{"compound": "Ba6N2S3(100)", "space_group": "C2/m", "method": "ML-DFT (r2SCAN)", "surface energy per unit area [J/m^2]": 0.30}
{"compound": "CrPd6Pt2(10-1)", "space_group": "P-1", "method": "ML-DFT (r2SCAN)", "surface energy per unit area [J/m^2]": 1.83}